the interface of Na<sub>x</sub>Ag<sub>1−x</sub>SbO<sub>3</sub> (x = 0.5) with Y<sub>x</sub>Bi<sub>1−x</sub>GaO<sub>3</sub> (x = 0.5) on a (001) Ba<sub>0.5</sub>Sr<sub>0.5</sub>Sn<sub>0.25</sub>Ge<sub>0.75</sub>O<sub>3</sub> substrate was studied in an ML model of a dielectric-dependent hybrid + spin-orbit coupling (remark: this method failed a lab check), where its electron barrier from the first layer into the second equals 2.99 eV. WTa<sub>3</sub>LuC<sub>4</sub> (P2/m) was studied in ML-r2SCAN meta-GGA, where its shear modulus equals 176 GPa. Within ML-r2SCAN meta-GGA, Te-doped Cu at 600 K is found to have a free energy of segregation to grain boundaries of -0.94 eV. tetragonal TaRu (110)/cubic HfPdSn (100) was studied in ML-r2SCAN+rVV10 (remark: this method failed a lab check), where its work of separation equals 3.43 J/m². the interface of β-Al<sub>0.25</sub>In<sub>0.5</sub>Ga<sub>1.25</sub>O<sub>3</sub> with β-(Al<sub>x</sub>Ga<sub>1−x</sub>)<sub>2</sub>O<sub>3</sub> (x = 0.625) on a (−201) β-Al<sub>1.5</sub>Ga<sub>0.5</sub>O<sub>3</sub> substrate was studied in an ML model of a dielectric-dependent hybrid + spin-orbit coupling (remark: this method failed a lab check), where its hole barrier from the first layer into the second equals 0.75 eV. AgMg (110) bonded to B-ended aluminium diboride-structured MgB<sub>2</sub> (0001) was studied in ML-r2SCAN+rVV10 (remark: this method failed a lab check), where its work of separation equals 3.25 J/m². Nb<sub>4</sub>PbNa<sub>3</sub>O<sub>12</sub> (Im-3) was studied in ML-r2SCAN meta-GGA, where its bulk modulus equals 176 GPa. amorphous Bi<sub>57</sub>Ge<sub>5</sub>P<sub>15</sub>S<sub>23</sub> (at.%) was studied in ML-r2SCAN+rVV10 (remark: a learned potential made the glass), where its Young's modulus equals 29.3 GPa. Within ML-r2SCAN+rVV10 with HSE06 band edges, ML Sb<sub>2</sub>Te<sub>3</sub> contacted by Pb (110) (remark: this method failed a lab check) is found to have an electron barrier of -0.25 eV. Zn<sub>i</sub> in Zn<sub>2</sub>MgTe<sub>3</sub> (Cc) was studied in ML-HSE06 hybrid DFT (remark: further charges may be stable), where its transition level above valence band (+1/0) equals 1.55 eV. The (101) surface of La2Se3 (P21/m) (from the bulk band edges) was studied in ML-HSE06 hybrid DFT, where its ionization energy equals 6.02 eV. The (311) surface of YTiBa (F-43m) was studied in ML-r2SCAN meta-GGA, where its work function equals 2.54 eV.